ML-r²SCAN predicts that Zr8N7 [P4_332] has an estimated energy band gap of 0.00 eV.